rhombohedral Zr6SnOF [R-3, No. 148]
functional: ML-r2SCAN
elastic constant C44: 66 GPa